Estimated by a model fitted to DFT

Bi_int with charge +3 in InGaAs2 (ordered zinc-blende) was studied in ML-r2SCAN, where its kinetic barrier to long-range diffusion equals 1.2 eV. Within ML-predicted HSE06, a vacancy left by a missing O atom immediately neighbouring K at an interstitial site in alpha-quartz SiO2 (space group P3221) is found to have an energy gain upon v_O(0) + K_i(-1) → v_O–K_i(-1) of 0.87 eV. Within ML-HSE06, the 1NN complex of the Y-on-Ti substitution with one Be atom in an interstitial position in anatase TiO2 is found to have a binding energy (positive if they attract) (Fermi level at mid-gap) of 0.13 eV. The Cd-on-C substitution and the Be_Si substitutional defect on neighbouring sites in 4H-SiC was studied in ML-predicted HSE06, where its binding energy at E_F = mid-gap equals 1.85 eV. Within estimated HSE06, one As atom in place of a host Hf atom as a nearest neighbour of Ti on the Hf sublattice in m-HfO2 is found to have a complex binding energy for total charge -2 of 0.01 eV. Within surrogate HSE06, C on Al's site next to Sn on Al's site in wurtzite AlN is found to have a binding energy of the neutral pair of 1.96 eV. Within ML-estimated HSE06, one Hf atom in place of a host Mo atom paired with the Se-on-S substitution at nearest-neighbour distance in 2H-MoS2 (space group P63/mmc) (remark: shallow levels aren't counted) is found to have a -1/-2 level, VBM-referenced of 0.61 eV. Within ML-predicted HSE06, substitutional Y on the Zr sublattice next to a F_i interstitial in HfZrO4 (space group Pc) (an ordered alloy) (remark: shallow levels aren't counted) is found to have a charge transition level (-1/-2) below the conduction band minimum of 4.22 eV. One Sn atom in place of a host W atom immediately neighbouring the Li_i defect in bulk 2H-WSe2 was studied in ML-HSE06, where its binding energy (positive if they attract) (Fermi level at mid-gap) equals 0.87 eV. Within estimated HSE06, a nearest-neighbor pair of interstitial nitrogen and gallium at a zinc site in wurtzite ZnO is found to have a binding energy (positive if they attract) (between neutral defects) of 1.6 eV. Within ML-estimated HSE06, Si on Cd's site next to interstitial Cl in zinc-blende CdTe (remark: shallow levels aren't counted) is found to have a transition level above valence band (+1/-1) of 1.51 eV. Within surrogate HSE06, K on Ti's site next to Re on Sr's site in tetragonal SrTiO3 (remark: shallow levels aren't counted) is found to have a 0/-1 thermodynamic level (from VBM) of 1.9 eV. Ga in interstitial configuration in the +1 charge state in CaF2 (fluorite-type) was studied in ML-predicted HSE06, where its hopping barrier for long-range diffusion equals 1.21 eV. Al on Ga's site next to Si on As's site in zinc-blende GaAs was studied in ML-predicted HSE06, where its association energy for Al_Ga(0) + Si_As(-1) → Al_Ga–Si_As(-1) equals -0.1 eV. Within ML-r2SCAN, interstitial Hf with charge +2 in rhombohedral YOF is found to have a migration barrier of 2.02 eV. Within ML-predicted HSE06, a complex of calcium replacing an indium atom and substitutional niobium on the indium sublattice in bixbyite In2O3 (space group Ia-3) is found to have a binding energy with the Fermi level at the host's own trapped hole's level of 0.27 eV. Rhenium migration by the interstitial mechanism in BN (space group F-43m) (zinc-blende, charge 0) was studied in ML-predicted r2SCAN, where its activation energy for migration equals 1.66 eV. N on the O sublattice directly beside F at an interstitial site in β-Ga2O3 (space group C2/m) was studied in ML-estimated HSE06, where its fixed-charge binding energy for N_O(+2) + F_i(0) → N_O–F_i(+2) equals 1.63 eV. Within surrogate HSE06, Al on Ga's site next to F on P's site in zinc-blende GaP (space group F-43m) (remark: shallow levels aren't counted) is found to have a location of ε(+1/0) above the valence band edge of 1 eV. The Sb_Ge-Cl_i complex in diamond-cubic Ge (space group Fd-3m) was studied in surrogate HSE06, where its complex binding energy for total charge +2 equals -0.3 eV. Within surrogate r2SCAN, migration of interstitial Zn in C (space group Fd-3m) (diamond-cubic, charge 0) is found to have a migration enthalpy of 2.4 eV. Within ML-estimated HSE06, a nearest-neighbor pair of a copper atom at an interstitial site and silicon substituting for hafnium in hafnon, HfSiO4 is found to have an association energy for Si_Hf(+1) + Cu_i(+2) → Si_Hf–Cu_i(+3) of 1.19 eV. Within ML-HSE06, an extra, interstitial F atom paired with a H interstitial in diamond cubic Si (space group Fd-3m) is found to have a stabilization energy of the pair in F_i(+1) + H_i(-1) → F_i–H_i(0) of 1.57 eV. Within ML-predicted HSE06, the interstitial Ar atom, q = 0 in bixbyite Y2O3 is found to have a migration barrier of 1.29 eV.